Estimates, from a fitted model

compound | ML-estimated thermal conductivity [W/(m K)]
As8 Ge1 Ni6 Sr3 Zn1: 11.9
Se2.4Te0.6N3.71O0.22: 1.52
HoPt0.68Zn1.32: 18.6
Cs3Bi2Cl6.75Br2.25: 0.247
Zr0.9Ti0.1CoSb: 11.9
K0.6Rb0.4TcO4: 1.71
Bi2 O7 Sn2: 2.90
Ge0.15Sn0.85O2 (space group P4_2/mnm, no. 136): 40.5